# ML estimates for known or invented materials (not simulated directly)

[ML-HSE06] Tb2B8O15 [No. 2] (remark: 4f levels left out): estimated band gap = 7.69 eV
[ML-G0W0 with spin-orbit coupling] Li3BiO [C2/m]: estimated band gap = 0.85 eV
[ML-HSE06] La2NiTiO6 [No. 9]: estimated band gap = 4.17 eV
[an ML model of an optimally tuned hybrid with spin-orbit coupling] NbV3P3O16 [No. 8]: estimated band gap = 2.19 eV